Machine-learning estimates, not calculations

When Ca migration by the vacancy mechanism in SiC [P63mc] (4H, on Si's site, paired with a vacancy of Si, charge +2) is calculated with surrogate r²SCAN, the migration barrier is 4.61 eV.
We ran estimated r²SCAN on vacancy-mediated phosphorus diffusion on the oxygen sublattice in wurtzite beryllium monoxide (q = +1) and found that its migration barrier is 2.83 eV.
When $\mathrm{Si_{i}}$ diffusion in corundum aluminium oxide (q = +2) is calculated with ML-r²SCAN, the migration barrier is 2.57 eV.
When Co migration by the vacancy mechanism in NiSi [Pnma] (orthorhombic, on Si's site, paired with a vacancy of Si) is calculated with estimated r²SCAN, the migration barrier is 1.75 eV.
We ran ML-predicted HSE on the tungsten–hafnium complex ($\mathrm{W_{Sc}}$–$\mathrm{Hf_{Sc}}$) in C-type scandium(III) oxide and found that its binding energy (positive if they attract) (Hf_Sc(0) + W_Sc(-1) → Hf_Sc–W_Sc(-1)) is 0.75 eV.
We ran ML-HSE on the strontium–phosphorus complex ($\mathrm{Sr_{Si}}$–$\mathrm{P_{O}}$) in α-quartz silicon(IV) oxide [No. 154] (remark: shallow levels aren't counted) and found that its transition level above valence band (-1/-2) is 5.78 eV.
When the tantalum–beryllium complex ($\mathrm{Ta_{La}}$–$\mathrm{Be_{La}}$) in rhombohedral lanthanum aluminum oxide [No. 167] is calculated with ML-estimated HSE (remark: shallow levels aren't counted), the transition level above valence band (-1/-2) is 5.1 eV.
When Ta on Sn's site next to interstitial Li in rutile SnO2 [P42/mnm] is calculated with ML-predicted HSE, the binding energy (positive if they attract) (Fermi level at the valence band's top) is -0.31 eV.
When the palladium–aluminum complex ($\mathrm{Pd_{C}}$–$\mathrm{Al_{C}}$) in cubic diamond (carbon) is calculated with ML-HSE (remark: shallow levels aren't counted), the transition level above valence band (-2/-3) is 5.05 eV.
When $\mathrm{F_{i}}$ diffusion in anatase titanium(IV) oxide (q = -1) is calculated with ML-r²SCAN, the migration barrier is 0.54 eV.
When the silicon–carbon complex ($\mathrm{Si_{W}}$–$\mathrm{C_{S}}$) in 2H-tungsten(IV) sulfide is calculated with ML-predicted HSE, the binding energy (positive if they attract) (C_S(0) + Si_W(0) → C_S–Si_W(0)) is 0.51 eV.
When Te migration by the interstitial mechanism in HfSiO4 [I41/amd] (zircon-type, charge 0) is calculated with ML-predicted r²SCAN, the migration barrier is 0.3 eV.